Surrogate-model predictions

estimated DFT-r2SCAN run on SiO2 (P3221), Br migration by the interstitial mechanism, α-quartz, charge +1 finished: migration barrier = 0.4 eV
estimated DFT-HSE06 run on B4 ZnO, oxygen self-interstitial next to a sulfur-for-oxygen substitution finished: pair binding energy (positive = bound) for (S_O–Oᵢ)⁰ formed from S_O⁰ + Oᵢ⁰ = 0.11 eV
estimated DFT-HSE06 run on diamond-cubic Ge, substitutional tellurium atom next to a substitutional carbon atom (remark: shallow levels aren't counted) finished: (0/+) thermodynamic transition level above the valence band edge = 0.5 eV
ML-predicted DFT-r2SCAN run on 3C-SiC (No. 216), molybdenum hopping between interstitial positions, q=+2 finished: migration barrier = 2.58 eV
ML-predicted DFT-HSE06 run on wurtzite GaN, chromium interstitial next to an yttrium-for-gallium substitution (remark: shallow levels aren't counted) finished: (0/+) thermodynamic transition level above the valence band edge = 2.74 eV
ML-estimated DFT-HSE06 run on monoclinic ZrO2 (P21/c), Fe on Zr's site next to interstitial O (remark: shallow levels aren't counted) finished: (4-/3-) thermodynamic transition level above the valence band edge = 3.69 eV
ML-predicted DFT-HSE06 run on α-Al2O3 (R-3c), C on O's site next to interstitial Li finished: pair binding energy (positive = bound) for (C_O–Liᵢ)⁷⁺ formed from C_O⁶⁺ + Liᵢ⁺ = -1.95 eV
ML-predicted DFT-HSE06 run on diamond (C), substitutional palladium atom next to a substitutional arsenic atom finished: pair binding energy (positive = bound) for (As_C–Pd_C)²⁺ formed from As_C⁺ + Pd_C⁺ = -1.07 eV
ML-DFT-HSE06 run on zinc blende AlAs (No. 216), tantalum hopping between interstitial positions, q=-1 finished: migration barrier = 1.84 eV
surrogate DFT-HSE06 run on ferroelectric orthorhombic HfO₂, lithium interstitial next to a molybdenum-for-hafnium substitution finished: pair binding energy (positive = bound) for (Mo_Hf–Liᵢ)⁻ formed from Mo_Hf²⁻ + Liᵢ⁺ = 0.85 eV
ML-estimated DFT-HSE06 run on β-Ga2O3 (C2/m), Al on Ga's site next to Nb on Ga's site (remark: shallow levels aren't counted) finished: (+/2+) thermodynamic transition level above the valence band edge = 2.8 eV
ML-DFT-HSE06 run on beta-Si₃N₄, carbon interstitial next to a magnesium-for-silicon substitution finished: pair binding energy (positive = bound) for (Mg_Si–Cᵢ)²⁻ formed from Mg_Si²⁻ + Cᵢ⁰ = 0.64 eV
estimated DFT-HSE06 run on HfZrO4 (Pc), F on O's site next to Re on Zr's site, an ordered alloy finished: pair binding energy (positive = bound) for neutral defects = 0.91 eV
estimated DFT-HSE06 run on alpha-CaF₂, tin-for-calcium substitution next to a nitrogen-for-fluorine substitution finished: pair binding energy (positive = bound) for (N_F–Sn_Ca)⁺ formed from N_F⁻ + Sn_Ca²⁺ = 2.69 eV
ML-predicted DFT-HSE06 run on w-AlN, sodium interstitial next to a phosphorus-for-aluminum substitution (remark: shallow levels aren't counted) finished: (-/+) thermodynamic transition level above the valence band edge = 4.21 eV
ML-predicted DFT-r2SCAN run on bixbyite In₂O₃ (No. 206), ruthenium hopping between interstitial positions, q=0 finished: migration barrier = 1.64 eV
ML-predicted DFT-HSE06 run on diamond-cubic Si (No. 227), V_Si-mediated Zn_Si diffusion, q=-2 finished: migration barrier = 1.59 eV
ML-estimated DFT-r2SCAN run on fcc Al (No. 225), V_Al-mediated Ga_Al diffusion finished: migration barrier = 0.77 eV
ML-estimated DFT-HSE06 run on cubic BAs (F-43m), Ba on B's site next to Y on B's site finished: pair binding energy (positive = bound) for (Ba_B–Y_B)⁻ formed from Ba_B⁻ + Y_B⁰ = 0.08 eV
ML-DFT-HSE06 run on zinc blende ZnS (No. 216), lithium interstitial next to an arsenic-for-sulfur substitution (remark: shallow levels aren't counted) finished: (+/2+) thermodynamic transition level above the valence band edge = 0.05 eV
ML-predicted DFT-HSE06 run on zinc blende GaP (No. 216), lithium-for-gallium substitution next to an indium-for-gallium substitution finished: pair binding energy (positive = bound) for (In_Ga–Li_Ga)²⁻ formed from In_Ga⁰ + Li_Ga²⁻ = 0.02 eV
surrogate DFT-HSE06 run on c-BN, chlorine-for-nitrogen substitution next to a boron-on-nitrogen antisite finished: pair binding energy (positive = bound) for E_F = E_v + E_g/2 = 2.13 eV
ML-DFT-HSE06 run on MgO (No. 225), hafnium-for-magnesium substitution next to a hafnium-for-magnesium substitution (remark: shallow levels aren't counted) finished: (2+/3+) thermodynamic transition level below the conduction band edge = 2.13 eV
ML-predicted DFT-HSE06 run on InGaZnO₄ (No. 10), lithium-for-zinc substitution next to a calcium-for-gallium substitution, an ordered alloy finished: pair binding energy (positive = bound) for p-type limit, E_F = E_v = 0.53 eV
ML-DFT-HSE06 run on cassiterite (SnO₂), oxygen monovacancy next to a lanthanum-for-tin substitution (remark: shallow levels aren't counted) finished: (+/2+) thermodynamic transition level below the conduction band edge = 2.67 eV
estimated DFT-HSE06 run on zinc blende GaAs (No. 216), lithium interstitial next to an yttrium-for-gallium substitution finished: pair binding energy (positive = bound) for p-type limit, E_F = E_v = 0.1 eV
ML-DFT-r2SCAN run on ZnSe (F-43m), As migration by the interstitial mechanism, zinc-blende, charge +3 finished: migration barrier = 1.03 eV
surrogate DFT-HSE06 run on cubic Y₂O₃, cobalt interstitial next to an indium-for-yttrium substitution finished: pair binding energy (positive = bound) for E_F = E_v + E_g/2 = 0.28 eV